{"compound": "amorphous Al68Si20Sc12 oxynitride with 50% N", "method": "ML-r²SCAN", "remark": "a learned potential made the glass", "static dielectric constant": 10.5}
{"compound": "amorphous 52.1SrO·18.3Al2O3·29.6SiO2", "method": "ML-r²SCAN", "remark": "a learned potential made the glass", "static dielectric constant": 9.5}
{"compound": "amorphous Ti53Sn25Se22", "method": "ML-r²SCAN", "remark": "a learned potential made the glass", "static dielectric constant": 19.1}
{"compound": "amorphous 87HfO2·11.3Ta2O5·1.7La2O3", "method": "ML-r²SCAN", "remark": "a learned potential made the glass", "static dielectric constant": 19.5}
{"compound": "amorphous Al66Ti24Si10 oxide", "method": "ML-r²SCAN", "remark": "a learned potential made the glass", "static dielectric constant": 11.2}
{"compound": "amorphous 31.6In2O3·34.2HfO2·27.6SnO2·6.6SiO2", "method": "ML-r²SCAN", "remark": "a learned potential made the glass", "static dielectric constant": 16.0}
{"compound": "amorphous Si86O14 (ρ = 2.515 g/cm³)", "method": "ML-r²SCAN", "remark": "a learned potential made the glass", "static dielectric constant": 16.3}
{"compound": "amorphous 34.2In2O3·34.9TiO2·30.9HfO2", "method": "ML-r²SCAN", "remark": "a learned potential made the glass", "static dielectric constant": 19.7}
{"compound": "amorphous 35.1Ta2O5·45.9PbO·18.9TiO2", "method": "ML-r²SCAN", "remark": "a learned potential made the glass", "static dielectric constant": 21.9}
{"compound": "amorphous As55Te21Se24", "method": "ML-r²SCAN", "remark": "a learned potential made the glass", "static dielectric constant": 16.4}
{"compound": "amorphous 27.5Ga2O3·21.7In2O3·17.5Lu2O3·33.3SnO2", "method": "ML-r²SCAN", "remark": "a learned potential made the glass", "static dielectric constant": 14.4}
{"compound": "amorphous As96Zr4 oxynitride with 13% N", "method": "ML-r²SCAN", "remark": "a learned potential made the glass", "static dielectric constant": 10.2}